Rough figures, taken from calculations and perturbed at random

approximate HSE06 gives the C_N-Li_Ga pair in wurtzite GaN (remark: C_N–Li_Ga(+3) can rearrange into a lower defect; C_N–Li_Ga can rearrange into a lower defect) a transition level above valence band (+3/+1) of 1.14 eV.

approximate HSE06 predicts that C on O's site next to C on O's site in sapphire (Al2O3) (remark: C_O–C_O(-4) may not be converged; a level of C_O–C_O may be missing) has a -2/-4 thermodynamic level (from VBM) of 6.29 eV.

approximate HSE06 predicts that B at a site normally held by Ga directly beside Cu substituting for Ga in zinc-blende GaAs has a -1/-2 level, VBM-referenced of 0.38 eV.

approximate HSE06 predicts that N on O's site next to interstitial F in crystalline InGaZnO4, with Ga and Zn ordered in rows (remark: N_O–F_i can rearrange into a lower defect) has a transition level for -1/-2 relative to the VBM of 2.3 eV.